Rough figures, taken from calculations and perturbed at random.

The approximate r2SCAN+rVV10 prediction for the work of separation per unit area of BN(110) [F-43m] on a Sb2Te3(0001) [R-3m] substrate is 0.10 J/m².
The entry for PdCu3(100) [Pm-3m] on a ZrS2(0001) [P-3m1] substrate (remark: this method failed a lab check: work of separation) records the approximate r2SCAN+rVV10 work of separation per unit area as 1.5 J/m².
The approximate r2SCAN+rVV10 functional places the work of separation per unit area for ZrO2(100) [P42/nmc] on a BeAl2O4(101) [Pnma] substrate at about 2.47 J/m².
Our approximate r2SCAN+rVV10 estimate of the interface separation energy for lithium niobate-type LiTaO3(10−10) covered by Sn(100) (remark: this method failed a lab check: a work of adhesion's change between two substrates) is 0.23 J/m².
The approximate r2SCAN+rVV10 number for the interface separation energy of rhenium diboride-type ReB2(10−10) covered by Pt3Sn(111) is about 4.1 J/m².
